ML estimates

[ML-GW (G0W0 from r²SCAN)] Gd3In5O12 in P31m: estimated least direct gap with spin-orbit coupling = 3.52 eV
[ML-r²SCAN] Pt7ZnP2 in I4/mmm, tetragonal: cohesive energy = 5.28 eV/atom